Surrogate-model predictions

half-Heusler TmNiSb(110)/orthorhombic RbO(011) interface | estimated r2SCAN+rVV10 | ideal work of separation (W_sep): 0.67 J m⁻²
fcc Cu(110)/orthorhombic TiGe₂(111) interface | estimated r2SCAN+rVV10 | ideal work of separation (W_sep): 2.65 J m⁻²
hexagonal MoC(101̄1)/fcc Cu(111) interface | estimated r2SCAN+rVV10 | ideal work of separation (W_sep): 3.17 J m⁻²
cubic SrMg(111)/orthorhombic SrZnO₂(001) interface | estimated r2SCAN+rVV10 (remark: this method failed a lab check: work of separation) | ideal work of separation (W_sep): 1.48 J m⁻²
body-centered tetragonal In(101)/rhombohedral As(0001) interface | estimated r2SCAN+rVV10 | ideal work of separation (W_sep): 0.49 J m⁻²
Ni(111)–SrO(001) interface | estimated r2SCAN+rVV10 (remark: this method failed a lab check: a work of adhesion's change between two substrates) | separation work: 1.13 J m⁻²
Cmcm Pd3Te2(010) on P63/mmc NbSe2(0001) | estimated r2SCAN+rVV10 | ideal work of separation (W_sep): 0.87 J m⁻²
orthorhombic Ti₉Se₂(100)/cubic Mo₃Ge(110) interface | estimated r2SCAN+rVV10 | ideal work of separation (W_sep): 4.87 J m⁻²
tetragonal Nb₄N₅(001)/tetragonal K₂PdCl₄(001) interface | estimated r2SCAN+rVV10 (remark: this method failed a lab check: work of separation) | ideal work of separation (W_sep): 1.03 J m⁻²
C15 ZrW₂(111)/CsCl-type TlCl(110) interface | estimated r2SCAN+rVV10 (remark: this method failed a lab check: work of separation) | ideal work of separation (W_sep): 1.58 J m⁻²
Ru(0001) on ZrO2(001) (baddeleyite structure) | estimated r2SCAN+rVV10 (remark: this method failed a lab check: a work of adhesion's change between two substrates) | separation work: 1.69 J m⁻²
rhombohedral LaCuO₃(112̄0)/orthorhombic Ir₂Si(001) interface | estimated r2SCAN+rVV10 | ideal work of separation (W_sep): 2.72 J m⁻²
L10 NbIr(110)/orthorhombic CaCl₂(100) interface | estimated r2SCAN+rVV10 (remark: this method failed a lab check: work of separation) | ideal work of separation (W_sep): 1.01 J m⁻²
Im-3m Ta(110) on P21/c Ca3WO6(010) | estimated r2SCAN+rVV10 (remark: this method failed a lab check: work of separation) | ideal work of separation (W_sep): 2.38 J m⁻²
Pm-3m ScRh3(110) on Im-3m Nb(100) | estimated r2SCAN+rVV10 | ideal work of separation (W_sep): 5.2 J m⁻²
hexagonal CuScO₂(112̄0)/monoclinic Ba₂ZnO₃(001) interface | estimated r2SCAN+rVV10 | ideal work of separation (W_sep): 1.46 J m⁻²
β′-TaRu(110)/trirutile ZnSb₂O₆(100) interface | estimated r2SCAN+rVV10 (remark: this method failed a lab check: work of separation) | ideal work of separation (W_sep): 3.96 J m⁻²
tetragonal HfO₂(101)/rhombohedral RbHoO₂(0001) interface | estimated r2SCAN+rVV10 | ideal work of separation (W_sep): 0.34 J m⁻²
cubic ZrIr₃(111)/hexagonal WSe₂(0001) interface | estimated r2SCAN+rVV10 (remark: this method failed a lab check: work of separation) | ideal work of separation (W_sep): 1.54 J m⁻²
Im-3m Ta(110) on P4/mmm MnPd(110) | estimated r2SCAN+rVV10 | ideal work of separation (W_sep): 4.32 J m⁻²
cubic TaN(100)/trirutile MgTa₂O₆(100) interface | estimated r2SCAN+rVV10 (remark: this method failed a lab check: work of separation) | ideal work of separation (W_sep): 2.09 J m⁻²
trigonal TiTe₂(0001)/tetragonal HfH₂(112) interface | estimated r2SCAN+rVV10 | ideal work of separation (W_sep): 1.4 J m⁻²
Cu₃Au(111)–TiB(101) interface | estimated r2SCAN+rVV10 (remark: this method has passed no lab check, and failed one on pairs that react) | separation work: 3.01 J m⁻²
tetragonal Ta₅Ge₃(110)/L12 ThRh₃(111) interface | estimated r2SCAN+rVV10 | ideal work of separation (W_sep): 4.38 J m⁻²